Machine-learning estimates, not calculations

Formula  Functional  Remark  Result
LuMg(111) (Pm-3m)/Li(110) (Im-3m)  ML-predicted r2SCAN+rVV10  -  work per unit area to separate the interface into two free surfaces 1.44 J/m^2
Cmcm YGe3(001) on P6/mmm YbSi2(11-20)  ML-predicted r2SCAN+rVV10  -  work per unit area to separate the interface into two free surfaces 1.59 J/m^2
YSi2(10-10) (P6/mmm)/CaF2(110) (Fm-3m)  ML-predicted r2SCAN+rVV10  this method failed a lab check: work of separation  work per unit area to separate the interface into two free surfaces 0.44 J/m^2
R-3m KYS2(10-14) on I4/mmm Cs2HgO2(110)  ML-predicted r2SCAN+rVV10  -  work per unit area to separate the interface into two free surfaces 0.65 J/m^2
HgIn(10-14) (R-3m)/Sc2O2S(0001) (P63/mmc)  ML-predicted r2SCAN+rVV10  this method failed a lab check: work of separation  work per unit area to separate the interface into two free surfaces 0.47 J/m^2
TiRe(110) (Pm-3m)/Sr3SiO(001) (Pnma)  ML-predicted r2SCAN+rVV10  this method failed a lab check: work of separation  work per unit area to separate the interface into two free surfaces 1.59 J/m^2
LiTl(100) (Pm-3m)/Li2S(111) (Fm-3m)  ML-predicted r2SCAN+rVV10  this method failed a lab check: work of separation  work per unit area to separate the interface into two free surfaces 0.71 J/m^2
YNi2(110) (Fd-3m)/LiTl(110) (Pm-3m)  ML-predicted r2SCAN+rVV10  -  work per unit area to separate the interface into two free surfaces 2.17 J/m^2
PdTe(10-10) (P63/mmc)/Cu2CdSnS4(001) (I-42m)  ML-predicted r2SCAN+rVV10  this method failed a lab check: work of separation  work per unit area to separate the interface into two free surfaces 0.41 J/m^2
P213 CoSi(110) on Fd-3m NdPt2(110)  ML-predicted r2SCAN+rVV10  -  work per unit area to separate the interface into two free surfaces 3.21 J/m^2
Co(0001)–TaN-terminated TaN(11−21) (ε-TaN type) interface  ML-predicted r2SCAN+rVV10  this method has passed no lab check, and failed one on pairs that react  reversible work per unit area to separate the interface into two free surfaces 3.49 J/m^2
FeNi3(111) (Pm-3m)/LaB6(111) (Pm-3m)  ML-predicted r2SCAN+rVV10  -  work per unit area to separate the interface into two free surfaces 2.87 J/m^2